Throughout this document, values are a machine-learned model's estimates of what the named functional would produce, not calculations or measurements. Some random noise has been added.

The work of separation (relaxed, with the impurity staying on whichever surface gives the lower energy) that ML-predicted r2SCAN assigns to the In(101)/B-ended aluminium diboride-type TaB2(0001) junction incorporating H at 8.1 atoms per nm² (remark: not checked against measurements) is 0.29 J/m².
For fluorite-type CoSi2(111) covered first with 5.1 H atoms per square nanometre and then with NiAl(110) (remark: this method has passed no lab check, and failed one on pairs that react), we find the ML-predicted r2SCAN+rVV10 relaxed work of separation (cost per unit area of detaching the film, with the impurity on the more favourable face) to be 2.2 J/m2.
Estimated relaxed separation work (lower of the values for leaving the impurity on the film or on the substrate) for the Ag(111)/InTaO4(010) (wolframite structure) boundary decorated with S impurities at 1.1e15 cm⁻² (remark: this method failed a lab check: a work of adhesion's change between two substrates) (ML-predicted r2SCAN+rVV10): 0.30 J/m².
We report the ML-predicted r2SCAN interfacial work of separation for Au(111) in contact with WB(112) (α-MoB structure) across an interface containing 3.5 atoms/nm² of S (remark: not checked against measurements) as about 0.4 J/m2.
ML-predicted r2SCAN+rVV10 predicts the relaxed separation work for the Ni(111)/rutile-type SnO2(100) junction incorporating 1/3 ML of Cl (remark: this method failed a lab check: a work of adhesion's change between two substrates) to be about 0.5 J/m2.
For a layer of Pt(001) on a substrate of wolframite-type InTaO4(010) with 7.0 atoms/nm² of B sandwiched between them (remark: not checked against measurements), we find the ML-predicted r2SCAN work of separation to be 1.7 J/m2.
For the Cu(111)/Ti-ended Ti5Si3(10-11) (Mn5Si3 structure) junction incorporating Ti at an areal density of 2.5 nm^-2 (remark: not checked against measurements), ML-predicted r2SCAN gives the relaxed work of separation (cost per unit area of detaching the film, with the impurity on the more favourable face) as 3.28 J/m².
Here the relaxed separation energy per unit area for the Pt(111)/TiSi-ended Mn5Si3-type Ti5Si3(0001) interface after the addition of Ti at a coverage of 3/4 ML (remark: not checked against measurements) is given by ML-predicted r2SCAN as about 3.64 J/m².
The ML-predicted r2SCAN+rVV10 functional places the relaxed separation energy per unit area for CrB-type TaB(111) coated with RuAl(110), with F at a coverage of 0.62 ML at the boundary (remark: this method has passed no lab check, and failed one on pairs that react) at about 1.0 J/m2.
The predicted relaxed adhesion energy (work per area to split the interface, minimized over which surface keeps the impurity) for Ir(001) on RuB2(110) (ruthenium diboride structure) with 4.6e14 B atoms per square centimetre between them (remark: not checked against measurements), using ML-predicted r2SCAN, is about 3.4 J/m2.
We consider Ta(110)/polar orthorhombic hafnia-type HfO2(110) with C at an areal density of 10.9 nm^-2 between film and substrate (remark: this method failed a lab check: a work of adhesion's change between two substrates), for which the ML-predicted r2SCAN+rVV10 relaxed work of separation (impurity left on the energetically preferred surface) is 1.48 J/m².
System: Pd(001) on MoO2(100) (tugarinovite structure) with 7.9e14 F atoms per square centimetre trapped beneath the film (remark: not checked against measurements); functional: ML-predicted r2SCAN; relaxed work of separation: about 0.65 J/m².
Applied to a film of Au(111) on B-ended rhenium diboride-type ReB2(0001) with C at an areal density of 3.9 nm^-2 at the interface (remark: this method has passed no lab check, and failed one on pairs that react), ML-predicted r2SCAN+rVV10 gives the work of separation (relaxed separated slabs minus the joined interface, per unit area, with the impurity on its preferred side) as 1.0 J/m2.
Note on Pt(111) deposited over N at 9.0 atoms per nm² on α-cristobalite-type SiO2(001) (remark: this method failed a lab check: a work of adhesion's change between two substrates): relaxed work of adhesion with ML-predicted r2SCAN+rVV10 is 0.7 J/m².
